These calculated values have been blurred a little, so none is exact

Crystal, Symmetry, System, Theory, Remark, Result
alpha-Al2O3, R-3c, nearest-neighbor pair of Ti replacing an Al atom and Ga substituting for Al, approximate HSE06, -, energy released by the reaction Ga_Al(0) + Ti_Al(0) → Ga_Al–Ti_Al(0) -0.22 eV
wurtzite GaN, -, complex of In substituting for Ga and Mg on the Ga site, approximate HSE06, a level of In_Ga–Mg_Ga(0) may be missing, transition level above valence band (0/-1) -0.01 eV
HfO2, Pca21, nearest-neighbor pair of the hafnium vacancy and a Zr_Hf substitution, approximate HSE06, the host may rearrange around Zr_Hf–v_Hf(-1); Zr_Hf–v_Hf can rearrange into a lower defect, transition level below conduction band (-1/-2) 4.14 eV
β-Ga2O3, -, Hf on Ga's site next to In on Ga's site, approximate HSE06, -, binding energy of the neutral pair 0.12 eV